# Output of a DFT surrogate (not simulated directly)

Au$_{3}$GeSb$_{2}$ (I4/mmm) / ML-r²SCAN / estimated band-gap energy: 0.00 eV